Estimates for ideal, clean interfaces

crystal	method	remark	result
Fm-3m Rh(100) on I4/mcm KInTe2(110)	ML-predicted r²SCAN+rVV10	this method failed a lab check: work of separation	separation work 2.15 J/m2
P-3m1 BaMg2P2(0001) on Pm-3m LaAlO3(110)	ML-predicted r²SCAN+rVV10	-	separation work 1.09 J/m2
F-43m BN(110) covered by Fm-3m PbS(110)	ML-predicted r²SCAN+rVV10	-	separation work 0.44 J/m2
P6_3/mmc Nb4AlC3(0001) covered by Fm-3m LuS(100)	ML-predicted r²SCAN+rVV10	-	separation work 2.34 J/m2
Pm-3m SrTl(100) covered by P4/mmm MnPt(101)	ML-predicted r²SCAN+rVV10	-	separation work 2.09 J/m2
P6/mmm YCo5(10-10) covered by Pm-3m TbMg(100)	ML-predicted r²SCAN+rVV10	-	separation work 3.54 J/m2
P4/mmm SrNb4O6(001) covered by P4_2/mnm V8N(110)	ML-predicted r²SCAN+rVV10	-	separation work 3 J/m2
Pt(001) on MgTiO3(10−14) (ilmenite structure)	ML-predicted r²SCAN+rVV10	this method failed a lab check: a work of adhesion's change between two substrates	ideal work of separation (W_sep) 1.19 J/m2